ML estimates for real and hypothetical materials.

| compound | symmetry | system | functional | ΔE$_{f}$ [eV] |
|---|---|---|---|---|
| CrTi$_{15}$N$_{8}$ | Imm2, No. 44 | neutral V$_{Ti}$ center, Ti-rich | ML-r2SCAN | 2.52 |
| kesterite Ag$_{2}$CdSnSe$_{4}$ | - | neutral V$_{Se}$ center, Se-rich | ML-r2SCAN+rVV10 | 1.76 |
| Pt$_{2}$Ag$_{4}$Zn | I4/mmm, No. 139 | neutral V$_{Zn}$ center, Zn-rich | ML-r2SCAN | 1.56 |
| CeRhMg$_{4}$Sb | P4/mmm, No. 123 | neutral V$_{Sb}$ center, Sb-rich | ML-r2SCAN+rVV10 | 3.07 |
| Ba$_{3}$Sc$_{2}$Se$_{2}$As$_{2}$O$_{5}$ | I4/mmm, No. 139 | neutral V$_{O}$ center, O-rich | ML-r2SCAN | 5.73 |
| K2SnSe3 | Cc | neutral Se vacancy, Se-rich | ML-r2SCAN+rVV10 | 1.19 |
| Ba$_{3}$Ca$_{9}$Pd$_{2}$Au | Pm$\bar{3}$m, No. 221 | neutral V$_{Pd}$ center, Pd-rich | ML-r2SCAN | 1.98 |
| Hf$_{2}$GeO$_{5}$ | P$\bar{1}$, No. 2 | neutral V$_{O}$ center, O-rich | ML-r2SCAN | 5.33 |
| Mg$_{3}$SiO | P4/mbm, No. 127 | neutral V$_{O}$ center, O-rich | ML-r2SCAN | 6.45 |
| LiAlMo$_{2}$O$_{8}$ | P$\bar{1}$, No. 2 | neutral V$_{O}$ center, O-rich | ML-r2SCAN | 4.42 |
| HfO$_{2}$ | P4$_{2}$/mnm, No. 136 | neutral V$_{Hf}$ center, Hf-rich | ML-r2SCAN | 16.49 |
| Pd$_{5}$RhSb$_{2}$ | P$\bar{1}$, No. 2 | neutral V$_{Pd}$ center, Pd-rich | ML-LDA | 0.59 |
| α-Eu$_{2}$GeS$_{4}$ | - | neutral V$_{S}$ center, S-rich | ML-r2SCAN | 1.94 |
| TaMgMn | Cmcm, No. 63 | neutral V$_{Mn}$ center, Mn-rich | ML-r2SCAN | 1.81 |
| EuIr$_{2}$Al | Pnma, No. 62 | neutral V$_{Al}$ center, Al-rich | ML-r2SCAN | 3.03 |
| Li$_{8}$Fe$_{7}$CoAs$_{8}$ | P$\bar{4}$m2, No. 115 | neutral V$_{Fe}$ center, Fe-rich | ML-r2SCAN | 0.29 |